According to ML-r²SCAN, aluminium telluride in R3 (remark: without LO-TO splitting) has a highest optical phonon frequency at Γ of 356 cm-1.
At the ML-HSEsol level, Hf2Sn6GeS12 in R3m (remark: without LO-TO splitting) shows a highest optical phonon frequency at Γ of 343 cm-1.
According to ML-r²SCAN+rVV10, Tl3Sb2Cl9 in Pnma (remark: without LO-TO splitting) has a highest optical phonon frequency at Γ of 304 cm-1.
According to ML-r²SCAN, Sr3Be2Zn4Se9 (strontium beryllium zinc selenide) in P2 (remark: without LO-TO splitting) has a highest optical phonon frequency at Γ of 529 cm-1.
According to ML-r²SCAN+rVV10, FTeS3 in P21/c (remark: without LO-TO splitting) has a highest optical phonon frequency at Γ of 557 cm-1.
At the ML-r²SCAN level, Li2GaAlS4 (lithium gallium aluminum sulfide) in I-4 (remark: without LO-TO splitting) shows a highest optical phonon frequency at Γ of 444 cm-1.
At the ML-r²SCAN level, LaSrAgWO6 in I-4 (remark: without LO-TO splitting) shows a highest optical phonon frequency at Γ of 838 cm-1.
According to ML-r²SCAN0, Tl2CuF4 in I4/mmm (remark: without LO-TO splitting) has a highest optical phonon frequency at Γ of 437 cm-1.
According to ML-r²SCAN+rVV10, Y14Sc2CrMo7 intermetallic in Pmn21 (remark: without LO-TO splitting) has a highest optical phonon frequency at Γ of 246 cm-1.
At the ML-r²SCAN+rVV10 level, BaSrMgSbP in Cmc21 (remark: without LO-TO splitting) shows a highest optical phonon frequency at Γ of 289 cm-1.
According to ML-r²SCAN, technetium carbide in Pm-3m (remark: without LO-TO splitting) has a highest optical phonon frequency at Γ of 435 cm-1.
At the ML-r²SCAN level, Lu6WO12 (lutetium tungsten oxide) in P3m1 (remark: without LO-TO splitting) shows a highest optical phonon frequency at Γ of 822 cm-1.
According to ML-r²SCAN+U, Sr2PbZr3O9 (strontium lead zirconium oxide) in Pnma (remark: without LO-TO splitting) has a highest optical phonon frequency at Γ of 794 cm-1.
According to ML-r²SCAN, LuBi3O6 (lutetium bismuth oxide) in R3 (remark: without LO-TO splitting) has a highest optical phonon frequency at Γ of 586 cm-1.
At the ML-HSE06 level, Sb3NbO7 in P21 (remark: without LO-TO splitting) shows a highest optical phonon frequency at Γ of 906 cm-1.
According to ML-r²SCANh, yttrium hydroxide sulfate in P21/c (remark: without LO-TO splitting) has a highest optical phonon frequency at Γ of 3775 cm-1.
According to ML-r²SCAN, GdRhF6 (gadolinium rhodium fluoride) in R-3 (remark: without LO-TO splitting) has a highest optical phonon frequency at Γ of 601 cm-1.
According to ML-r²SCAN+U, MoGe2Se6 in C2/c (remark: without LO-TO splitting) has a highest optical phonon frequency at Γ of 323 cm-1.
According to ML-r²SCAN+rVV10, ReNBr4 in I4 (remark: without LO-TO splitting) has a highest optical phonon frequency at Γ of 920 cm-1.
According to ML-r²SCAN, CoPd2Te2 (cobalt palladium telluride) in Ibam (remark: without LO-TO splitting) has a highest optical phonon frequency at Γ of 246 cm-1.
At the ML-r²SCAN+rVV10 level, PuP2O6F2 in C2/m (remark: without LO-TO splitting) shows a highest optical phonon frequency at Γ of 1176 cm-1.
At the ML-r²SCAN level, Ca2Ni7GaP3 in I-4m2 (remark: without LO-TO splitting) shows a highest optical phonon frequency at Γ of 405 cm-1.
At the ML-r²SCAN+rVV10 level, SrCaZnAs2 (strontium calcium zinc arsenide) in P21 (remark: without LO-TO splitting) shows a highest optical phonon frequency at Γ of 251 cm-1.
According to ML-r²SCAN, K2TiGa2Si3O12 in R3 (remark: without LO-TO splitting) has a highest optical phonon frequency at Γ of 1086 cm-1.
At the ML-r²SCAN level, NaLi5Zn6V5SbO24 in P1 (remark: without LO-TO splitting) shows a highest optical phonon frequency at Γ of 929 cm-1.
At the ML-r²SCAN+rVV10 level, KRbFe2S4 in P4/nnc (remark: without LO-TO splitting) shows a highest optical phonon frequency at Γ of 394 cm-1.
According to ML-r²SCAN+U, CaMnAsO6 in P4/nmm (remark: without LO-TO splitting) has a highest optical phonon frequency at Γ of 808 cm-1.
According to ML-r²SCAN+rVV10, Ta3WSe8 (tantalum tungsten selenide) in Cm (remark: without LO-TO splitting) has a highest optical phonon frequency at Γ of 294 cm-1.
According to ML-r²SCAN+rVV10, Ba4Cr2US9 (barium chromium uranium sulfide) in P3c1 (remark: without LO-TO splitting) has a highest optical phonon frequency at Γ of 376 cm-1.
According to ML-r²SCAN, Ba2MgV2O8 (barium magnesium vanadium oxide) in P21/c (remark: without LO-TO splitting) has a highest optical phonon frequency at Γ of 929 cm-1.
At the ML-r²SCAN level, Y2Ni2Sn3 intermetallic in Cmcm (remark: without LO-TO splitting) shows a highest optical phonon frequency at Γ of 227 cm-1.
According to ML-r²SCAN, Tb3YMoW3N12 in Pca21 (remark: without LO-TO splitting) has a highest optical phonon frequency at Γ of 1001 cm-1.